Machine-learning estimates, not calculations

ML-HSE06 run on cubic Y2O3, Mn(i)-N(O) associate finished: association energy (> 0 is attractive) for EF at midgap = 1.4 eV
surrogate HSE06 run on GaN, O(N)-Nb(Ga) associate (remark: shallow levels aren't counted) finished: double donor level (2+/1+) above Ev = 1.94 eV
ML-HSE06 run on rutile SnO2 in P4_2/mnm, N(i)-Ge(Sn) associate (remark: shallow levels aren't counted) finished: donor level (1+/0) below Ec = 0.78 eV
ML-HSE06 run on beta-Si3N4, Se(N)-Be(Si) associate finished: association energy (> 0 is attractive) for Be(Si)⁰ + Se(N)¹⁺ ⇌ (Be(Si)–Se(N))¹⁺ = 1.79 eV
ML-HSE06 run on zinc-blende InP in F-43m, Al on In's site next to Cd on In's site finished: association energy (> 0 is attractive) for Al(In)⁰ + Cd(In)¹⁻ ⇌ (Al(In)–Cd(In))¹⁻ = 0.01 eV
ML-predicted r2SCAN run on Ge in Fd-3m, Re migration by the interstitial mechanism, diamond-cubic, charge +1 finished: migration barrier = 1 eV
ML-predicted r2SCAN run on orthorhombic YF3, Sb(i) diffusion, charge state -1 finished: migration barrier = 0.71 eV
ML-estimated HSE06 run on 4H-SiC in P63mc, Co on C's site next to N on C's site (remark: shallow levels aren't counted) finished: donor level (1+/0) above Ev = 1.36 eV
ML-estimated HSE06 run on Si2N2O in Cmc2_1, Li(i)-Na(Si) associate (remark: shallow levels aren't counted) finished: acceptor level (0/1−) above Ev = 1.78 eV
estimated HSE06 run on bixbyite In2O3, N(O)-Ag(In) associate (remark: shallow levels aren't counted) finished: donor level (1+/0) above Ev = 2.34 eV
ML-estimated HSE06 run on ferroelectric orthorhombic HfO2, Li(i)-C(i) associate finished: association energy (> 0 is attractive) for EF at midgap = -0.07 eV
estimated HSE06 run on alpha-quartz SiO2 in P3221, interstitial H next to interstitial Li finished: association energy (> 0 is attractive) for EF at midgap = -0.56 eV
ML-predicted HSE06 run on theta-Al2O3 in C2/m, Be on Al's site next to Cl on O's site finished: association energy (> 0 is attractive) for EF at the VBM = 0.74 eV
ML-HSE06 run on β-Ga2O3, V(Ga)-I(O) associate finished: association energy (> 0 is attractive) for EF at midgap = 3.81 eV
ML-estimated r2SCAN run on Si, vacancy-mediated silver diffusion on the silicon sublattice, charge state 0 finished: migration barrier = 1.4 eV
surrogate HSE06 run on HfZrO4 in Pc, Li on Zr's site next to P on Hf's site, an ordered alloy finished: association energy (> 0 is attractive) for neutral pair from neutral constituents = 4.37 eV
surrogate HSE06 run on zinc-blende Si0.5Ge0.5 in F-43m, Sc(Si)-Li(Ge) associate, chemically ordered alloy finished: association energy (> 0 is attractive) for Li(Ge)⁰ + Sc(Si)¹⁻ + 2 h⁺ ⇌ (Li(Ge)–Sc(Si))¹⁺ = 1.11 eV
surrogate HSE06 run on rutile GeO2, Li(Ge)-Ga(Ge) associate (remark: shallow levels aren't counted) finished: acceptor level (0/1−) above Ev = 0.94 eV
ML-predicted r2SCAN run on rhombohedral LaAlO3, Cd(i) diffusion, charge state 0 finished: migration barrier = 1.09 eV
ML-estimated HSE06 run on cuprite (Cu2O), Li(i)-Ti(Cu) associate finished: association energy (> 0 is attractive) for Ti(Cu)¹⁺ + Li(i)¹⁺ ⇌ (Ti(Cu)–Li(i))²⁺ = -0.47 eV
surrogate r2SCAN run on garnet Y3Al5O12, Lu(i) diffusion, charge state +3 finished: migration barrier = 1.49 eV
ML-HSE06 run on hexagonal BN, F(i)-Al(B) associate finished: association energy (> 0 is attractive) for Al(B)⁰ + F(i)¹⁺ ⇌ (Al(B)–F(i))¹⁺ = 0.97 eV
ML-r2SCAN run on tetragonal ZrO2, Ru(i) diffusion, charge state +4 finished: migration barrier = 2.71 eV
estimated HSE06 run on wurtzite ZnO in P63mc, Nb on Zn's site next to a vacancy of Zn finished: association energy (> 0 is attractive) for Nb(Zn)³⁺ + V(Zn)²⁻ ⇌ (Nb(Zn)–V(Zn))¹⁺ = 3.26 eV